melt-quenched amorphous La2O3-SiO2 (37.4 mol% SiO2, balance La2O3) / ML-r2SCAN+rVV10 (remark: a learned potential made the glass) / Young's modulus (Y) 78 GPa
MgMoTeO6 [#18], H_i center / ML-r2SCAN+rVV10 with HSE06 band edges (remark: further charges may be stable) / (+1/0) charge transition level above the VBM 3.00 eV
AlAs/In0.625Ga0.375P on GaAs(001) / ML-HSE06+SOC (remark: this method failed a lab check) / conduction-band offset (second layer minus the first layer) -0.10 eV
melt-quenched amorphous Si0.39Y0.33B0.28OxNy (N/(N+O) = 0.48) / ML-r2SCAN+rVV10 (remark: a learned potential made the glass) / dens. 3.62 g/cm^3
melt-quenched amorphous Se39Nb37Te24 / ML-r2SCAN with HSE06's shift (remark: a learned potential made the glass; this method failed a lab check) / predicted E_Tauc 1.60 eV
HfTa9Nb9MoO50 [#5], (001) facet / ML-DFT-r2SCAN / surface energy per unit area 0.94 J/m2
MgWF6 [#12] / ML-r2SCAN and HSE06 / high-frequency dielectric constant 2.11
Sc2CuZn [#225] / ML-DFT-r2SCAN / predicted E_gap 0.00 eV
Ti3Mn/HfSiO4 gate stack, interfacial oxygen 4.5 nm⁻² / ML-DFT-r2SCAN (remark: a learned potential made the glass) / W_sep (unrelaxed) 2.42 J/m2
junction between In0.5625Al0.4375As0.375Sb0.625 and Al0.5625Ga0.4375Sb, strained to InAs0.875P0.125 (001) / ML-HSE06+SOC (remark: this method failed a lab check) / valence-band offset (first layer minus the second layer) -0.09 eV
CoP2 [P21/c], Ge on P's site / ML-r2SCAN with HSE06 band edges (remark: further charges may be stable) / (0/−1) charge transition level above the VBM 0.04 eV
Hf3Ag4 [I4/mmm] / ML-DFT-r2SCAN / elastic shear modulus 53 GPa
InSbS3 (001)/cubic ZrO2 (111) / ML-r2SCAN+rVV10 with HSE06 band edges / valence-band offset (film minus the substrate) 1.31 eV
Ag2HgSiTe2S2 [C2], Li on Hg's site / ML-DFT-HSE06 (remark: further charges may be stable) / (0/−1) charge transition level above the VBM 0.04 eV
Li4BaMg2Si2N6 [#12], (13-1) facet / ML-DFT-r2SCAN / ionisation energy 2.76 eV
TiSi2 on top of CdS (0001) / ML-DFT-r2SCAN / interface energy 0.18 J/m2
Y4Hf2TiO12 [P1] / ML-DFT-r2SCAN / static εr 20.5
melt-quenched amorphous SiO2-CaO (43 mol% CaO, balance SiO2) / ML-r2SCAN with HSE06's shift (remark: a learned potential made the glass; this method failed a lab check) / predicted E_Tauc 6.41 eV
Sr3SiO [#62], B_Si center / ML-DFT-HSE06 (remark: further charges may be stable) / (0/−1) charge transition level above the VBM 0.35 eV
AgMg(110) on Li3PO4(110) (lithiophosphate structure) / ML-r2SCAN+rVV10 (remark: this method failed a lab check) / interfacial work of separation 0.46 J/m2
KNbO3/AgTaO3 on CaTi0.75Ge0.25O3(001) / an ML model of a dielectric-dependent hybrid+SOC (remark: this method failed a lab check) / valence-band offset (first layer minus the second layer) -0.83 eV
TiOsS2O8 [#15] / ML-HSE06, on the structure from r2SCAN+rVV10 / high-frequency dielectric constant (HSE06) 4.95
melt-quenched amorphous Se42Sb35Ge23 / ML-r2SCAN with HSE06's shift (remark: a learned potential made the glass; this method failed a lab check) / predicted E_Tauc 0.63 eV
amorphous Ge8Sb7Te85 / ML-r2SCAN+rVV10 (remark: a learned potential made the glass) / dens. 5.69 g/cm^3
LaTaON2 [#33] / ML-rev-vdW-DF2 / ΔHf -2.17 eV/atom
Nb2BeB2 [#127] / ML-DFT-r2SCAN / plasma energy 4.27 eV
PbTi3O7 (100) covered by Ag (111) / ML-r2SCAN+rVV10 with HSE06 band edges (remark: this method failed a lab check) / electron injection barrier 0.99 eV
Hf5Ti4Mn6Pt3Rh3 [#123] / ML-DFT-r2SCAN / plasma energy 2.87 eV
Zr4Co4Au [I4/mmm] / ML-DFT-r2SCAN / plasma energy 2.82 eV
Zr [#194], dilute Al dopant / ML-DFT-r2SCAN / solution energy E_sol (elemental solute reference) -0.83 eV
CuCd2GaS4 [#8], v_S center, in the growth that favours it most / ML-r2SCAN with HSE06 band edges (remark: further charges may be stable) / defect formation energy with EF halfway between the VBM and CBM 1.26 eV
Rb2ScPd2 [#15], neutral v_Sc center, Sc-rich / ML-DFT-r2SCAN / formation energy 1.96 eV